| formula | symmetry | method | density of states at the Fermi energy [per eV per atom] |
|---|---|---|---|
| Ta₃ScMoSe₁₀ | #160 | ML-r²SCAN+rVV10 | 0.36 |
| La₄N₃S | #166 | ML-DFT (r2SCAN) | 0.21 |
| Ca2Ag4SnO3 | P-4m2 | ML-r²SCAN+rVV10 | 0.15 |
| Y5Mg2Zr | I4/mmm | ML-DFT (r2SCAN) | 0.9 |
| YSc₃Cd₂Si₄ | #42 | ML-DFT (r2SCAN) | 0.42 |
| Sc₆GeS₃ | #229 | ML-DFT (r2SCAN) | 0.58 |
| Cu₂GaS₃ | #9 | ML-r²SCAN+rVV10 | 0.49 |
| Ca₃ScAl₄Co₄Rh₄ | #47 | ML-DFT (r2SCAN) | 0.45 |
| Sr₃CaY₂Co₁₂Ge₈ | #120 | ML-DFT (r2SCAN) | 0.43 |
| Ba₂Hf₂MgSiPt₁₀ | #1 | ML-DFT (r2SCAN) | 0.33 |
| Y₂IrPtGa₄ | #38 | ML-DFT (r2SCAN) | 0.49 |
| PuClBr | #12 | ML-r²SCAN+rVV10 | 0.45 |